Estimated by a model fitted to DFT

When Pt on the Ge sublattice adjacent to interstitial H in zinc-blende SiGe (an ordered alloy) is calculated with ML-HSE06, the binding energy (positive if they attract) (Fermi level at mid-gap) is 1.05 eV.

When the nearest-neighbour configuration of La substituting for Al and substitutional Na on the Al site in α-Al2O3 (R-3c) is calculated with ML-predicted HSE06, the binding energy of the 0 complex is 1.13 eV.

When vacancy-mediated La_Ni (V_Ni partner) in NiSi (Pnma) (orthorhombic) is calculated with ML-estimated r2SCAN, the migration energy is 2.65 eV.

We ran surrogate HSE06 on an extra Cl atom between lattice sites paired with Si on the B sublattice at nearest-neighbour distance in zinc-blende BAs and found that its binding energy (positive if they attract) (Fermi level at the conduction band's bottom) is 0.72 eV.

When Hf on Ga's site next to Na on In's site in InGaZnO4 (P2/m) (an ordered alloy) is calculated with surrogate HSE06, the E_B (neutral) is 2.9 eV.

We ran ML-estimated r2SCAN on Ga migration by the interstitial mechanism in SiO2 (P3221) (α-quartz, charge +3) and found that its migration barrier is 0.27 eV.

When the P-on-In substitution with Sb at a site normally held by In as its nearest neighbour in cubic InP (F-43m) is calculated with ML-HSE06 (remark: shallow levels aren't counted), the (+3/+2) level measured from the valence band maximum is 0.27 eV.

We ran ML-HSE06 on F on O's site next to interstitial Ni in β-Ga2O3 and found that its charge-conserving binding energy for F_O(+1) + Ni_i(+2) → F_O–Ni_i(+3) is -0.88 eV.

When substitutional B on the N site directly beside Li at a site normally held by B in h-BN (P63/mmc) is calculated with ML-predicted HSE06 (remark: shallow levels aren't counted), the CBM-referenced depth of ε(-1/-2) is 1.12 eV.

We ran ML-estimated HSE06 on a complex of Si replacing a Ti atom and a vacant Ti site in rutile TiO2 (P42/mnm) and found that its binding energy (positive if they attract) (between neutral defects) is 0.31 eV.

When the nearest-neighbour pair of an empty Si lattice site and a single Y atom replacing Si in HfSiO4 (I41/amd) is calculated with ML-estimated HSE06 (remark: shallow levels aren't counted), the energy of the -4/-5 transition above the valence band top is 3.52 eV.

When a Ti_Al substitution beside Fe substituting for Al in w-AlN is calculated with estimated HSE06 (remark: shallow levels aren't counted), the +1/0 ionization level above the VBM is 2.6 eV.

When a complex of substitutional beryllium on the zirconium sublattice and a scandium atom occupying a zirconium site in monoclinic ZrO2 is calculated with ML-HSE06 (remark: shallow levels aren't counted), the +1/0 level, VBM-referenced is 0.72 eV.

When a C atom occupying a Te site next to substitutional S on the Te sublattice in zinc-blende CdTe (F-43m) is calculated with surrogate HSE06, the binding energy in the neutral charge state is 0.15 eV.

We ran ML-predicted HSE06 on Al on In's site next to Be on In's site in cubic In2O3 and found that its pair binding energy at total charge +1 is 0.29 eV.

When Sb in interstitial configuration carrying total charge +1 in fluorite CaF2 is calculated with estimated r2SCAN, the migration barrier is 1.15 eV.

We ran estimated HSE on La on Cu's site next to interstitial vanadium (V, which isn't a vacancy) in Cu2O (Pn-3m) and found that its binding energy (La$_{Cu}$[2+] + vanadium$_{i}$[+] -> (La$_{Cu}$-vanadium$_{i}$)[3+], positive means attraction) is -0.76 eV.

When mobile interstitial Sn carrying total charge 0 in AlAs (zinc-blende) is calculated with surrogate r2SCAN, the migration enthalpy is 0.87 eV.

When Ti interstitial [+1] in MgO (rock-salt) is calculated with ML-r2SCAN, the long-range migration barrier is 1.01 eV.

We ran estimated HSE06 on Al on Si's site next to Mo on C's site in 3C-SiC and found that its binding energy for all-neutral constituents is 2.67 eV.

When interstitial Si diffusion in ZnTe (F-43m) (zinc-blende, charge +4) is calculated with ML-predicted r2SCAN, the migration barrier is 1.4 eV.

When palladium at a silicon site next to palladium in place of one silicon atom in diamond cubic Si (Fd-3m) is calculated with estimated HSE06 (remark: shallow levels aren't counted), the energy of the 0/-1 transition above the valence band top is 0.88 eV.

When a complex of the Fe_Ga substitutional defect and C at a site normally held by As at nearest-neighbour separation in zinc-blende GaAs is calculated with ML-estimated HSE06, the fixed-charge binding energy for C_As(-1) + Fe_Ga(0) → C_As–Fe_Ga(-1) is 0.01 eV.

We ran ML-predicted r2SCAN on interstitial Pt carrying total charge 0 in ZnSe (F-43m) (zinc-blende) and found that its migration barrier is 0.67 eV.

When N at an interstitial site with the Na-on-Ga substitution as its nearest neighbour in wurtzite GaN (P63mc) is calculated with surrogate HSE06, the binding energy (positive if they attract) (Fermi level at mid-gap) is 1.83 eV.

We ran surrogate HSE06 on Sb in place of one C atom paired with a Cl interstitial in C (Fd-3m) and found that its binding energy at E_F = the conduction band's bottom is 1.72 eV.

We ran estimated HSE06 on a nearest-neighbor pair of a vacant hafnium site and aluminum substituting for hafnium in monoclinic HfO2 and found that its binding energy (attraction positive) for Al_Hf(-1) + v_Hf(-2) → Al_Hf–v_Hf(-3) is 0.76 eV.

When Sn substituting for Sc paired with a Sr atom occupying a Sc site in bixbyite Sc2O3 is calculated with surrogate HSE06, the charge-neutral pair binding energy is 4.53 eV.

When the P-on-N substitution adjacent to O at an interstitial site in beta-Si3N4 is calculated with surrogate HSE06 (remark: shallow levels aren't counted), the +2/+1 level, VBM-referenced is 1.02 eV.

We ran ML-estimated HSE06 on one P atom in place of a host S atom paired with the As_Mo substitutional defect at nearest-neighbour distance in 2H-MoS2 (P63/mmc) and found that its binding energy (positive if they attract) (between neutral defects) is 1.06 eV.

We ran ML-HSE06 on a complex of the Al vacancy and Cu at a site normally held by La at nearest-neighbour separation in rhombohedral LaAlO3 (remark: shallow levels aren't counted) and found that its -3/-4 charge-state transition energy above the VBM is 1.62 eV.

When Si occupying one Zr site with the Cu-on-Hf substitution as its nearest neighbour in HfZrO4 (Pc) (an ordered alloy) is calculated with estimated HSE06, the binding energy associated with Cu_Hf(-2) + Si_Zr(0) → Cu_Hf–Si_Zr(-2) is 0.69 eV.